Approximate values: calculated results with some random noise added.

Approximate r2SCAN with HSE06 band edges p-type Schottky barrier height for the crystalline TiZrN$_2$/amorphous ZrO$_2$ interface, with 2 O/nm² at the interface (remark: a learned potential made the glass; doubtful): 3.30 eV.
The approximate r2SCAN with HSE06 band edges p-type Schottky barrier height for the crystalline Ru$_3$Re/amorphous Al$_2$O$_3$ interface (remark: a learned potential made the glass; doubtful) is about 3.16 eV.
The entry for the TiS$_2$/ML MoSe$_2$ contact (remark: this method failed a lab check: a barrier's change between two contacts, against spectra) records the approximate r2SCAN+rVV10 with HSE06 band edges p-type Schottky barrier height as 0.41 eV.
Approximate r2SCAN+rVV10 with HSE06 band edges | AlInP$_2$(001) [zincblende (100)] contacted by LaSb(100) (remark: this method failed a lab check: a barrier's change between two metals on one substrate) | p-type Schottky barrier height | 1.47 eV
System: NdSF(001) contacted by TiN(100) (remark: this method failed a lab check: a barrier's change between two metals on one substrate; 4f levels left out); functional: approximate r2SCAN+rVV10 with HSE06 band edges; p-type Schottky barrier height: 2.1 eV.
According to approximate r2SCAN with HSE06 band edges, the p-type Schottky barrier height for Ta in contact with InP(110) (remark: this method failed a lab check: a barrier's change between two contacts on one III–V crystal; this method failed a lab check: a barrier's change between two nitrides or other such compounds on Si or Ge) equals about 0.98 eV.
Method: approximate r2SCAN+rVV10 with HSE06 band edges; property: p-type Schottky barrier height; structure: the ScPd₃ (111)/lithium cobalt oxide (0001) contact (remark: this method failed a lab check: a barrier's change between two metals on one substrate); value: about 2.9 eV.
This section concerns an amorphous Sm$_2$O$_3$/Ga$_2$AsP stack (remark: a learned potential made the glass; this method failed its lab check; 4f levels left out), whose valence band offset (barrier for holes) in approximate r2SCAN with hybrid band edges is 1.47 eV.
For an amorphous Si$_{0.8}$In$_{0.2}$O$_{1.9}$/4H-SiC stack (remark: a learned potential made the glass), the valence band offset (barrier for holes) expected from approximate r2SCAN with hybrid band edges is about 2.76 eV.
The approximate r2SCAN+rVV10 with HSE06 band edges prediction for the p-type Schottky barrier height of the NbC(100)/ML MoSe$_2$ contact (remark: this method failed a lab check: a barrier's change between two contacts, against spectra) is 1.74 eV.
For a system consisting of an amorphous B$_{0.8}$La$_{0.2}$O$_{1.5}$/4H-SiC stack (remark: a learned potential made the glass), the approximate r2SCAN with hybrid band edges valence band offset (barrier for holes) is about 2.9 eV.
